{"formula": "NiAl(110)/1L SnS junction", "xc": "ML-r²SCAN+rVV10 with HSE06 band edges", "remark": "this method failed a lab check", "electron barrier [eV]": 0.99}
{"formula": "Mo(110)/1L SnS2 junction", "xc": "ML-r²SCAN+rVV10 with HSE06 band edges", "remark": "this method failed a lab check", "electron barrier [eV]": 0.98}
{"formula": "monolayer GaTe on Ga(010)", "xc": "ML-r²SCAN+rVV10 with HSE06 band edges", "remark": "this method failed a lab check", "electron barrier [eV]": 0.66}
{"formula": "monolayer BiOBr on Ru(10-11)", "xc": "ML-r²SCAN+rVV10 with HSE06 band edges", "remark": "this method failed a lab check", "electron barrier [eV]": -0.49}
{"formula": "monolayer MoSe2 on ZrSiS", "xc": "ML-r²SCAN+rVV10 with HSE06 band edges", "remark": "this method failed a lab check", "electron barrier [eV]": 1.06}
{"formula": "monolayer SnSe2 on Os(0001)", "xc": "ML-r²SCAN+rVV10 with HSE06 band edges", "remark": "this method failed a lab check", "electron barrier [eV]": 0.32}
{"formula": "Zn(0001)/1L SnS junction", "xc": "ML-r²SCAN+rVV10 with HSE06 band edges", "remark": "this method failed a lab check", "electron barrier [eV]": 0.89}
{"formula": "monolayer MoSi2N4 on Ti2CCl2", "xc": "ML-r²SCAN+rVV10 with HSE06 band edges", "remark": "this method failed a lab check", "electron barrier [eV]": 1.36}